According to ML-r2SCAN with HSE06 band edges, a P vacancy in HgAg₄P₁₂ (P2₁/c) (remark: further charges may be stable) has an ε(0/+) − E_v of 0.52 eV.
At the ML-r2SCAN+rVV10 level, a neutral Te vacancy in Ba₄Sb₂Te (I-42d) (in the tellurium-rich limit) shows a ΔE_f of 4.61 eV.